Task: estimate the ML-r2SCAN with HSE06 band edges result for interstitial O in CuO₅Sn₂ (Cmcm) (growth conditions giving the lowest defect formation energy) (remark: further charges may be stable).
Answer: defect formation energy of the +1 charge state for E_F at the valence band edge 1.6 eV

Task: estimate the ML-r2SCAN with HSE06 band edges result for Al on Zr's site in Hf7ZrO16 (P-1) (in the growth that favours it most) (remark: further charges may be stable).
Answer: defect formation energy of the +1 charge state for E_F at the valence band edge 2.0 eV

Q: What does ML-r2SCAN with HSE06 band edges give for an interstitial H atom in BiInO₃ (bismuth indate) (Pna2₁) (growth conditions giving the lowest defect formation energy) (remark: further charges may be stable)?
A: The defect formation energy of the +1 charge state for E_F at the valence band edge is -1.4 eV.

Task: estimate the ML-r2SCAN with HSE06 band edges result for an interstitial H atom in CN₄Si₂ (Aea2) (growth conditions giving the lowest defect formation energy) (remark: further charges may be stable).
Answer: defect formation energy of the +1 charge state for E_F at the valence band edge -0.8 eV

Task: estimate the ML-r2SCAN with HSE06 band edges result for Fe on Li's site in LiCuO (I4/mmm) (in the growth that favours it most) (remark: further charges may be stable).
Answer: defect formation energy of the +1 charge state for E_F at the valence band edge 1.3 eV

Task: estimate the ML-r2SCAN+rVV10 with HSE06 band edges result for Te at the Sb position in anti-La2O3-type Mg₃Sb₂ (growth conditions giving the lowest defect formation energy) (remark: further charges may be stable).
Answer: defect formation energy of the +1 charge state for E_F at the valence band edge -0.2 eV

Q: What does ML-r2SCAN with HSE06 band edges give for I at the O position in BAsO₄ (boron arsenate) (P3₁21) (growth conditions giving the lowest defect formation energy) (remark: further charges may be stable)?
A: The defect formation energy of the +1 charge state for E_F at the valence band edge is 0.4 eV.

Task: estimate the ML-r2SCAN with HSE06 band edges result for As at the Si position in CaMgSi₂O₆ (calcium magnesium metasilicate) (C2/c) (growth conditions giving the lowest defect formation energy) (remark: further charges may be stable).
Answer: defect formation energy of the +1 charge state for E_F at the valence band edge -1.9 eV

Q: What does ML-r2SCAN with HSE06 band edges give for S at the P position in ZnP₂ (zinc diphosphide) (P4₃2₁2) (growth conditions giving the lowest defect formation energy) (remark: further charges may be stable)?
A: The defect formation energy of the +1 charge state for E_F at the valence band edge is 0.3 eV.

Task: estimate the ML-r2SCAN+rVV10 with HSE06 band edges result for Pr at the Cd position in CdCu₂Se₃SnTe (Cm) (growth conditions giving the lowest defect formation energy) (remark: further charges may be stable).
Answer: defect formation energy of the +1 charge state for E_F at the valence band edge 1.0 eV

Task: estimate the ML-r2SCAN+rVV10 with HSE06 band edges result for an interstitial H atom in Ag₅LiTe₃ (P4₂/mnm) (growth conditions giving the lowest defect formation energy) (remark: further charges may be stable).
Answer: defect formation energy of the +1 charge state for E_F at the valence band edge 1.5 eV

Task: estimate the ML-r2SCAN with HSE06 band edges result for Zr at the La position in Ag₂La₂O₂STe (P4mm) (growth conditions giving the lowest defect formation energy) (remark: further charges may be stable).
Answer: defect formation energy of the +1 charge state for E_F at the valence band edge 0.3 eV